## Ti4LuLiP2O15 [Cm, #8], for T = 300 K
ML-r²SCAN results
lattice contribution to thermal conductivity in the isotopically pure limit: 3.7 W/(m K)

## Ga3InAg4K8As8 [P222, #16], temperature: 300
ML-r2SCAN+rVV10 results
isotopically pure average lattice thermal conductivity at 300 K (r2SCAN, BTE): 0.71 W/(m K)

## Sr10SiB2W3O24 [C2/m, #12], for T = 300 K
ML-r²SCAN results
lattice contribution to thermal conductivity in the isotopically pure limit: 1.31 W/(m K)

## ZnLa2Se4 [Fd-3m], at 300 K
ML-r²SCAN results
lattice contribution to thermal conductivity in the isotopically pure limit: 2.09 W/(m K)

## La2O2CN2 [P-3m1, #164], for T = 300 K
ML-r²SCAN results
lattice contribution to thermal conductivity in the isotopically pure limit: 6.9 W/(m K)

## RbCa2FeGeBi2S9 [P4/m, #83], for T = 300 K
ML-r2SCAN+rVV10 results
lattice contribution to thermal conductivity in the isotopically pure limit: 0.84 W/(m K)

## Cu2CdSiTe3Se [Cm]
ML-r2SCAN+rVV10 results
isotopically pure average lattice thermal conductivity at 300 K (r2SCAN, BTE): 3.9 W/(m K)

## MnFe2Sb2(AsO4)6 [R-3], at 300 K
ML-r2SCAN+U results
lattice contribution to thermal conductivity in the isotopically pure limit: 1.68 W/(m K)

## Zn3Li6Ge3O4P4F4 [I-4, #82], temperature: 300
ML-r²SCAN results
isotopically pure average lattice thermal conductivity at 300 K (r2SCAN, BTE): 6.4 W/(m K)

## W2TaLi2NaO10 [I-42m, #121], for T = 300 K
ML-r²SCAN results
lattice contribution to thermal conductivity in the isotopically pure limit: 2.55 W/(m K)

## InCaKSe3 [Cc, #9], temperature: 300
ML-r2SCAN+rVV10 results
isotopically pure average lattice thermal conductivity at 300 K (r2SCAN, BTE): 0.72 W/(m K)

## Ba2CaGe2O7 [P-421m], at 300 K
ML-r²SCAN results
lattice contribution to thermal conductivity in the isotopically pure limit: 1.63 W/(m K)